# Values estimated by a neural network for real and hypothetical materials

ML-r²SCAN run on a-Ti8B70N22 (at.%) (remark: a learned potential made the glass) finished: energy of formation = -0.47 eV/atom
ML-r2SCAN+rVV10 run on a-Ge18As61Se21 (at.%) (remark: a learned potential made the glass) finished: energy of formation = 0.04 eV/atom
ML-r2SCAN+rVV10 run on amorphous C84Zr10H6 at 2.680 g/cm³ (remark: a learned potential made the glass) finished: energy of formation = 0.41 eV/atom
ML-r2SCAN+rVV10 run on a-Sn25In5Se70 (at.%) (remark: a learned potential made the glass) finished: energy of formation = -0.26 eV/atom
ML-r2SCAN+rVV10 run on a-(SiO2)0.616(B2O3)0.163(HfO2)0.221 (remark: a learned potential made the glass) finished: energy of formation = -2.97 eV/atom
ML-r2SCAN+rVV10 run on a-Sb33Te56Se11 (at.%) (remark: a learned potential made the glass) finished: energy of formation = -0.01 eV/atom
ML-r2SCAN+rVV10 run on a-(SiO2)0.788(La2O3)0.188(Li2O)0.024 (remark: a learned potential made the glass) finished: energy of formation = -3.24 eV/atom
ML-r2SCAN+rVV10 run on a-W7Sb8Te85 (at.%) (remark: a learned potential made the glass) finished: energy of formation = 0.07 eV/atom